Machine-learning estimates, not calculations

ML-estimated r2SCAN+rVV10 predicts that Fm-3m La(100) on I-42d CuAlS2(101) (remark: this method failed a lab check: work of separation) has a work of interfacial separation of 1.78 J/m².

ML-estimated r2SCAN+rVV10 predicts that the Cu$_3$Sn (001)/ScRh$_3$ (100) interface has a work of interfacial separation of 3.6 J/m².

ML-estimated r2SCAN+rVV10 gives the TiGe$_2$ (001)/Ni$_3$P (110) interface a work of interfacial separation of 2.73 J/m².

ML-estimated r2SCAN+rVV10 gives the RuAl (110)/FeSi (110) interface (remark: this method failed a lab check: work of separation) a work of interfacial separation of 4.73 J/m².

ML-estimated r2SCAN+rVV10 predicts that the RuTe$_2$ (111)/CaMg$_2$Sb$_2$ (0001) interface has a work of interfacial separation of 1.01 J/m².

ML-estimated r2SCAN+rVV10 predicts that the LaS (100)/TaB (010) interface has a work of interfacial separation of 2.26 J/m².

ML-estimated r2SCAN+rVV10 gives the Ti (10$\bar{1}$0)/Ti$_2$GaN (10$\bar{1}$0) interface a work of interfacial separation of 3.19 J/m².

ML-estimated r2SCAN+rVV10 predicts that the TmIn$_3$ (111)/K$_3$Bi (10$\bar{1}$0) interface (remark: this method failed a lab check: work of separation) has a work of interfacial separation of 0.7 J/m².

ML-estimated r2SCAN+rVV10 predicts that the BaZrO$_3$ (110)/ZnAl$_2$O$_4$ (110) interface has a work of interfacial separation of 2.9 J/m².

ML-estimated r2SCAN+rVV10 gives the YAlO$_3$ (110)/hexagonal BN (0001) interface a work of interfacial separation of 0.36 J/m².

ML-estimated r2SCAN+rVV10 gives the Ti$_2$InN (0001)/ilmenite-type CaSnO$_3$ (0001) interface (remark: this method failed a lab check: work of separation) a work of interfacial separation of 2.61 J/m².

ML-estimated r2SCAN+rVV10 predicts that WTe2(001) [Pmn2_1] on top of PrCuS2(001) [P2_1/c] (remark: this method failed a lab check: work of separation) has a work of interfacial separation of 0.39 J/m².